Machine-learning estimates, not calculations

Formula, Method, Remark, Work of separation [J/m²]
Pm-3m YZn(100) on Fm-3m InTe(100), surrogate r²SCAN+rVV10, -, 2.19
P6₃/mmc lutetium(101̄1)/Im3̄m niobium(100) interface, surrogate r²SCAN+rVV10, -, 3.58
P6/mmm TiB2(10-11) on P21/m TaSe3(001), surrogate r²SCAN+rVV10, -, 1.42
P4₃2₁2 zinc diphosphide (001)/Fm3̄m strontium fluoride (111) interface, surrogate r²SCAN+rVV10, -, 0.37
Fm3̄m iridium(100)/I4/mcm dinickel boride (110) interface, surrogate r²SCAN+rVV10, -, 4.93
R3̄m KErS₂(0001)/C2/c praseodymium niobate (221̄) interface, surrogate r²SCAN+rVV10, -, 0.29
R3̄m cadmium cyanamide (011̄2)/Pnma Sr₃GeO(100) interface, surrogate r²SCAN+rVV10, -, 1.04
Fm3̄m hafnium oxide (110)/Ia3̄ silver hexafluoroantimonate (110) interface, surrogate r²SCAN+rVV10, -, 0.79
Im3̄m tungsten(111)/R3̄m thallium bismuth telluride (0001) interface, surrogate r²SCAN+rVV10, this method failed a lab check: work of separation, 1.51
Fm3̄m lanthanum(110)/R3̄c nickel carbide (112̄3) interface, surrogate r²SCAN+rVV10, -, 3.58
I4₁/a zirconium germanate (112)/P4₂/nmc hafnium oxide (101) interface, surrogate r²SCAN+rVV10, -, 3.12
Fm3̄m platinum(110)/P2₁/m vanadium pentoxide (001) interface, surrogate r²SCAN+rVV10, this method failed a lab check: work of separation, 0.96